Estimated by a model fitted to DFT

ML-estimated r2SCAN+rVV10 gives P-6m2 WC(10-10) on Pbam PbZrO3(011) (remark: this method failed a lab check: work of separation) a work of separation of 1.18 J/m².
ML-estimated r2SCAN+rVV10 gives BaAg₅(101̄0) [P6/mmm] covered by Fe(110) [Im3̄m] a work of separation of 2.41 J/m².